According to ML-r2SCAN and r2SCAN+rVV10, Ag<sub>2</sub>CdSnSe<sub>4</sub> (Pc) has a static dielectric constant of 11.1.